# Neural-network predictions for possibly hypothetical materials

formula  space group  method  magnetic moment [μB/atom]
ZnBeS2  I-42d, #122  ML-r2SCAN+rVV10  0.000
In8Sn3S18  Cm, #8  ML-r2SCAN+D4  0.000